Surrogate-model predictions

According to ML-HSE06, Bi atom at an interstitial site carrying total charge +3 in wurtzite AlN has a rate-limiting migration barrier of 1.73 eV.